Surrogate-model predictions for materials that may not exist (not calculations).

* WMoN$_{4}$ (P$\bar{6}$m2, hexagonal): ML-r2SCAN+rVV10 G 236 GPa
* LaY2Ni (Cmcm): ML-r2SCAN G 18.8 GPa
* KAu4Zn2 (P-6m2): ML-r2SCAN G 20.0 GPa
* C$_{10}$H$_{15}$N$_{3}$OS (P$\bar{1}$, triclinic): ML-r2SCAN G 5.0 GPa
* Sm$_{6}$Y$_{3}$H$_{6}$N$_{5}$ (P222$_{1}$, orthorhombic): ML-r2SCAN+rVV10 G 68 GPa
* LaAlCoSi$_{2}$ (P4/nmm, tetragonal): ML-r2SCAN G 73 GPa
* Fr$_{2}$LiGdI$_{6}$ (Fm$\bar{3}$m, cubic): ML-r2SCAN+rVV10 G 8.9 GPa
* Ba$_{12}$V$_{4}$O$_{19}$ (P4/mmm, tetragonal): ML-r2SCAN G 46.7 GPa
* NaFeSb (F$\bar{4}$3m, cubic): ML-r2SCAN+rVV10 G 20.7 GPa
* Ho$_{8}$In$_{3}$B$_{16}$Ir$_{21}$ (P6/mmm, hexagonal): ML-r2SCAN G 119 GPa
* CsAlCl$_{4}$ (cesium tetrachloroaluminate) (Pnma, orthorhombic): ML-r2SCAN+rVV10 G 4.82 GPa
* Zn$_{2}$SeI$_{2}$ (P3m1, trigonal): ML-r2SCAN+rVV10 G 13.7 GPa